Estimates for ideal, clean interfaces

We ran ML-estimated r2SCAN+rVV10 on an Al(100)/MgO2H2(0001) stack (remark: this method failed a lab check: work of separation) and found that its W_sep is 0.32 J/m^2. When an YSF(10-10)/La2O2Se(01-11) stack is calculated with ML-estimated r2SCAN+rVV10, the W_sep is 0.67 J/m^2. When an AlB2-type YSi2(11-20)/NbB2(0001) stack is calculated with ML-estimated r2SCAN+rVV10, the W_sep is 3.47 J/m^2. We ran ML-estimated r2SCAN+rVV10 on a Pd7Se2(10-1)/Co2FeSi(100) stack and found that its W_sep is 3.56 J/m^2.